Estimates, from a fitted model

ML-estimated fundamental gap [electron volts]
ZnCd2Ag2SnS6, 1.95
TlO2, 1.92
In0.1Ga0.9As0.28P0.72, 2.09
CsLaZnO3, 4.36
Nb1.9V0.1PdSe2S4, 0.76
RbAuCl3, 1.70
Cu0.27Sb1.73S3, 1.21
La1.2Pr1.8AsS5Br2, 2.54